# Surrogate-model predictions for materials that may not exist

| Formula | Method | Remark | Result |
|---|---|---|---|
| Zn0.25Cd0.75Se/In0.1875Al0.3125Ga0.5Sb on GaSb(001) | ML-HSE06 with spin–orbit coupling | this method failed a lab check | conduction band offset of In0.1875Al0.3125Ga0.5Sb with respect to Zn0.25Cd0.75Se 0.83 eV |
| interface of Cd0.8125Zn0.1875Se with Ga0.1875In0.8125As (substrate: ZnTe(001)) | ML-HSE06 with spin–orbit coupling | this method failed a lab check | conduction band offset of In0.8125Ga0.1875As with respect to Zn0.1875Cd0.8125Se -0.34 eV |
| interface of Al0.75In0.25N with Ga0.3125Al0.6875N (substrate: GaN(0001)) | ML-HSE06 with spin–orbit coupling | this method failed a lab check | conduction band offset of Al0.6875Ga0.3125N with respect to In0.25Al0.75N 0.79 eV |
| interface of Ge0.96875Si0.03125 with Zn0.3125Mg0.6875S0.25Se0.75 (substrate: In0.75Al0.25As(001)) | ML-HSE06 with spin–orbit coupling | this method failed a lab check | conduction band offset of Zn0.3125Mg0.6875S0.25Se0.75 with respect to Si0.03125Ge0.96875 0.69 eV |
| interface of In0.5Al0.1875Ga0.3125As with InP0.875As0.125 (substrate: InAs0.125P0.875(110)) | ML-HSE06 with spin–orbit coupling | this method failed a lab check | conduction band offset of InAs0.125P0.875 with respect to In0.5Al0.1875Ga0.3125As 0.10 eV |
| interface of CdTe with Zn0.0625Cd0.9375Se0.125Te0.875 (substrate: CdTe(110)) | ML-HSE06 with spin–orbit coupling | this method failed a lab check | conduction band offset of Zn0.0625Cd0.9375Se0.125Te0.875 with respect to CdTe -0.19 eV |
| interface of GaAs with Al0.1875Ga0.8125As0.875P0.125 (substrate: Ge(110)) | ML-HSE06 with spin–orbit coupling | this method failed a lab check | conduction band offset of Al0.1875Ga0.8125As0.875P0.125 with respect to GaAs 0.17 eV |
| interface of Ga0.375Al0.625N with Al0.625In0.375N (substrate: GaN(10−10)) | ML-HSE06 with spin–orbit coupling | this method failed a lab check | conduction band offset of In0.375Al0.625N with respect to Al0.625Ga0.375N -1.00 eV |